Using Pt(WO4)2? Its ML-estimated coefficient of linear thermal expansion is 0.4 10⁻⁶/K. Using Al1.044Ni0.8136F0.0904Pt0.048? Its ML-estimated coefficient of linear thermal expansion is 10.0 10⁻⁶/K.